Learned estimates of DFT results.

* Pd₂Co₉Zn₇Mg₅La₃ (P1, #1): ML-DFT-r2SCAN Drude plasma frequency 2.17 eV
* Ga₃PdY (Cmcm, #63): ML-DFT-r2SCAN Drude plasma frequency 4.46 eV
* AsSb (Fm3̄m, #225): ML-r2SCAN, from the Fermi surface mean plasma frequency 7.91 eV
* Sc₅PSe₄ (Immm, #71): ML-DFT-r2SCAN Drude plasma frequency 4.84 eV
* Zn₈Ag₃Mg (P3m1, #156): ML-DFT-r2SCAN Drude plasma frequency 5.23 eV
* Zr₃MgY₂₇Si₂ (C2, #5): ML-DFT-r2SCAN Drude plasma frequency 1.10 eV
* Co₁₀Cu₄CrSi₅ (R3̄m, #166): ML-DFT-r2SCAN Drude plasma frequency 3.20 eV
* Mo6Al5Mn (Immm): ML-DFT-r2SCAN Drude plasma frequency 3.29 eV
* NiSbN (P2₁3, #198): ML-r2SCAN, from the Fermi surface mean plasma frequency 1.48 eV
* Sn₅Sr (Immm, #71): ML-DFT-r2SCAN Drude plasma frequency 5.96 eV
* InAuLa₅ (P4/mmm, #123): ML-DFT-r2SCAN Drude plasma frequency 2.91 eV
* Pt₃Pu₄Ce (P4/mbm, #127): ML-DFT-r2SCAN Drude plasma frequency 1.72 eV